Machine-learning estimates, not calculations

{"compound": "monoclinic HfO2", "system": "single Mn atom replacing Hf and Fe occupying one Hf site side by side", "method": "surrogate HSE06", "remark": "shallow levels aren't counted", "thermodynamic +2/+1 level above the valence band [eV]": 0.46}